Machine-learning estimates, not calculations

We ran ML-r2SCAN+rVV10 on an orthorhombic Ir2Si(001)/cubic Cu3NbS4(110) stack (remark: this method failed a lab check: work of separation) and found that its work of interfacial separation is 1.9 J m-2.
When Pb(111) on ZrO2(111) (baddeleyite structure) is calculated with ML-r2SCAN+rVV10 (remark: this method failed a lab check: a work of adhesion's change between two substrates), the work of separation (WoS) is 0.4 J m-2.
We ran ML-r2SCAN+rVV10 on Pm-3n Nb3Sn(100) on Fm-3m LiI(100) (remark: this method failed a lab check: work of separation) and found that its work of interfacial separation is 0.7 J m-2.
We ran ML-r2SCAN+rVV10 on a hexagonal Ta2AlC(0001)/cubic LaH2(111) stack and found that its work of interfacial separation is 2.5 J m-2.
We ran ML-r2SCAN+rVV10 on Pmmn Cu3Sn(100) on Fm-3m Rh2P(110) and found that its work of interfacial separation is 2.8 J m-2.
When a trigonal Cs2PtC2(10-10)/perovskite CaSnO3(001) stack is calculated with ML-r2SCAN+rVV10, the work of interfacial separation is 0.6 J m-2.
We ran ML-r2SCAN+rVV10 on Fm-3m Rh(111) on Pm-3m CoGa(111) and found that its work of interfacial separation is 4.3 J m-2.
When an orthorhombic TiSi(001)/hexagonal Mn5Ge3(10-10) stack is calculated with ML-r2SCAN+rVV10, the work of interfacial separation is 2.2 J m-2.
We ran ML-r2SCAN+rVV10 on an orthorhombic CrB(111)/tetragonal Mo5Si3(110) stack and found that its work of interfacial separation is 4.7 J m-2.
We ran ML-r2SCAN+rVV10 on a cubic HoTe(100)/B27-TiB(101) stack and found that its work of interfacial separation is 2.1 J m-2.
We ran ML-r2SCAN+rVV10 on a hexagonal Zr(10-11)/α-Pt2Si(100) stack and found that its work of interfacial separation is 4.4 J m-2.
We ran ML-r2SCAN+rVV10 on a L10 NbIr(110)/cubic KMgF3(100) stack (remark: this method failed a lab check: work of separation) and found that its work of interfacial separation is 1.1 J m-2.
When a rhombohedral Ni3S2(10-11)/cubic AgCl(110) stack is calculated with ML-r2SCAN+rVV10 (remark: this method failed a lab check: work of separation), the work of interfacial separation is 0.9 J m-2.
We ran ML-r2SCAN+rVV10 on an orthorhombic Hf3AlN(010)/tetragonal Cu2ZnGeS4(110) stack (remark: this method failed a lab check: work of separation) and found that its work of interfacial separation is 3 J m-2.
We ran ML-r2SCAN+rVV10 on a hexagonal Hf5Ge3(10-10)/hexagonal NbAu2(10-11) stack and found that its work of interfacial separation is 3.9 J m-2.
We ran ML-r2SCAN+rVV10 on Fm-3m ScSe(100) on Im-3 IrP3(100) (remark: this method failed a lab check: work of separation) and found that its work of interfacial separation is 2.3 J m-2.
We ran ML-r2SCAN+rVV10 on the NiAl(110)/LaGaO3(120) interface (remark: this method failed a lab check: a work of adhesion's change between two substrates) and found that its work of separation (WoS) is 1 J m-2.
When P-3m1 Nd2O3(0001) on Pnma YF3(101) is calculated with ML-r2SCAN+rVV10, the work of interfacial separation is 1.1 J m-2.
We ran ML-r2SCAN+rVV10 on an ε-GaSe(0001)/cubic BeSe(111)A stack and found that its work of interfacial separation is 0.3 J m-2.
We ran ML-r2SCAN+rVV10 on a fcc Pt(100)/tetragonal RbN3(001) stack (remark: this method failed a lab check: work of separation) and found that its work of interfacial separation is 1.1 J m-2.
We ran ML-r2SCAN+rVV10 on Pnma IrGe(001) on P63/mmc MgMoN2(10-10) (remark: this method failed a lab check: work of separation) and found that its work of interfacial separation is 2 J m-2.
When a hexagonal LaGa2(0001)/cubic TiRu(111) stack is calculated with ML-r2SCAN+rVV10, the work of interfacial separation is 4.4 J m-2.
When Fm-3m HfC(100) on Fd-3m YNi2(111) is calculated with ML-r2SCAN+rVV10, the work of interfacial separation is 2.5 J m-2.
When R3m InSe(0001) on P4/nmm Ba2OTe(001) is calculated with ML-r2SCAN+rVV10, the work of interfacial separation is 0.3 J m-2.
When a cubic Mo3Si(111)/rhombohedral KSmS2(0001) stack is calculated with ML-r2SCAN+rVV10 (remark: this method failed a lab check: work of separation), the work of interfacial separation is 0.5 J m-2.
When P63/mmc Ti3AlC2(0001) on I4/m Ti5Se4(110) is calculated with ML-r2SCAN+rVV10, the work of interfacial separation is 2.4 J m-2.
We ran ML-r2SCAN+rVV10 on a trigonal TiSe2(0001)/C15 NdMg2(111) stack and found that its work of interfacial separation is 2.1 J m-2.
We ran ML-r2SCAN+rVV10 on P63mc ZnS(0001)B on R-3m Sb2Te2Se(0001) and found that its work of interfacial separation is 0.3 J m-2.
When Pnma SrZrO3(001) on Pm-3m Ca3SnO(100) is calculated with ML-r2SCAN+rVV10, the work of interfacial separation is 1 J m-2.
We ran ML-r2SCAN+rVV10 on a rhombohedral RbLaS2(10-14)/chalcopyrite ZnSnSb2(110) stack and found that its work of interfacial separation is 0.5 J m-2.
We ran ML-r2SCAN+rVV10 on an α-Ga(111)/hexagonal WN(10-12) stack and found that its work of interfacial separation is 3.3 J m-2.
When a L12 HfIr3(100)/D022 NbGa3(001) stack is calculated with ML-r2SCAN+rVV10, the work of interfacial separation is 5.7 J m-2.